an ML model of a dielectric-dependent hybrid + spin-orbit coupling predicts that the KNb0.5Sb0.5O3/CaHfO3 heterojunction, pseudomorphic on CaTiO3(001) (remark: this method failed a lab check) has a valence band offset (KNb0.5Sb0.5O3 relative to CaHfO3) of -0.36 eV.
an ML model of a dielectric-dependent hybrid + spin-orbit coupling predicts that the LaYO3/SrHfO3 heterojunction, pseudomorphic on BaSnO3(001) (remark: this method failed a lab check) has a valence band offset (LaYO3 relative to SrHfO3) of 0.43 eV.
an ML model of a dielectric-dependent hybrid + spin-orbit coupling predicts that the SrTiO3/CaTiO3 heterojunction, pseudomorphic on LaAlO3(001) (remark: this method failed a lab check) has a valence band offset (SrTiO3 relative to CaTiO3) of 0.19 eV.
an ML model of a dielectric-dependent hybrid + spin-orbit coupling gives the β-(Al0.25Ga0.75)2O3/β-(Al0.75In0.25)2O3 heterojunction, pseudomorphic on β-Al0.5Ga1.5O3(001) (remark: this method failed a lab check) a valence band offset (β-Al0.5Ga1.5O3 relative to β-Al1.5In0.5O3) of 0.22 eV.
an ML model of a dielectric-dependent hybrid + spin-orbit coupling predicts that the PbTiO3/LaAl0.5Ga0.5O3 heterojunction, pseudomorphic on SrTiO3(001) (remark: this method failed a lab check) has a valence band offset (PbTiO3 relative to LaAl0.5Ga0.5O3) of 1.22 eV.
an ML model of a dielectric-dependent hybrid + spin-orbit coupling gives the β-(In0.125Ga0.875)2O3/β-(Al0.75Ga0.25)2O3 heterojunction, pseudomorphic on β-Al0.5In0.5GaO3(001) (remark: this method failed a lab check) a valence band offset (β-In0.25Ga1.75O3 relative to β-Al1.5Ga0.5O3) of 0.25 eV.
an ML model of a dielectric-dependent hybrid + spin-orbit coupling predicts that the β-AlGaO3/β-(Al0.75Ga0.25)2O3 heterojunction, pseudomorphic on β-AlIn0.5Ga0.5O3(010) (remark: this method failed a lab check) has a valence band offset (β-AlGaO3 relative to β-Al1.5Ga0.5O3) of 0.15 eV.
an ML model of a dielectric-dependent hybrid + spin-orbit coupling predicts that the KNb0.5Sb0.5O3/BiSc0.75In0.25O3 heterojunction, pseudomorphic on LaScO3(001) (remark: this method failed a lab check) has a valence band offset (KNb0.5Sb0.5O3 relative to BiSc0.75In0.25O3) of -0.96 eV.